Surrogate-model predictions

Crystal; Functional; Remark; Work of separation [J/m²]
tetragonal Cu₂ZnGeS₄(001)/NaCl-type HoN(100) junction; estimated r²SCAN+rVV10; -; 1.01
fcc Cu(111)/orthorhombic ZrSi(111) junction; estimated r²SCAN+rVV10; -; 2.92
hexagonal V₂AlC(0001)/orthorhombic Ge₂ON₂(010) junction; estimated r²SCAN+rVV10; this method failed a lab check: work of separation; 3.82
CsCl-type TmTl(110)/cubic K₂Se(110) junction; estimated r²SCAN+rVV10; this method failed a lab check: work of separation; 0.9
Im-3m Ta(100) on P4/mmm MnPd(101); estimated r²SCAN+rVV10; -; 4
R-3m Sb2Te3(0001) on Fm-3m CdF2(111); estimated r²SCAN+rVV10; -; 0.29
orthorhombic TiSi(001)/tetragonal CaMoO₄(112) junction; estimated r²SCAN+rVV10; this method failed a lab check: work of separation; 1.26
Ni(001) in contact with ZnAl₂O₄(001); estimated r²SCAN+rVV10; this method failed a lab check: a work of adhesion's change between two substrates; 1.57
monoclinic TiO(201)/PbFCl-type LaSF(001) junction; estimated r²SCAN+rVV10; this method failed a lab check: work of separation; 1.54
rhombohedral Ni₃Se₂(101̄1)/cubic Ti₂C(110) junction; estimated r²SCAN+rVV10; -; 3.71
Ag(111) on TaB(111) (CrB structure); estimated r²SCAN+rVV10; this method has passed no lab check, and failed one on pairs that react; 2.52
Tl(0001) in contact with Ta-terminated Ta₂AlC(0001); estimated r²SCAN+rVV10; this method has passed no lab check, and failed one on pairs that react; 2.17
rhombohedral CuAlO₂(011̄2)/tetragonal Ba₂ZrO₄(001) junction; estimated r²SCAN+rVV10; -; 0.98
cubic YZn(100)/hexagonal BaAgSb(0001) junction; estimated r²SCAN+rVV10; this method failed a lab check: work of separation; 0.62
hexagonal La₁₀Si₈O₃(101̄0)/orthorhombic Pd₇Se₄(010) junction; estimated r²SCAN+rVV10; -; 3.06
I-4 Ni3P(110) on Fm-3m BaF2(110); estimated r²SCAN+rVV10; this method failed a lab check: work of separation; 0.55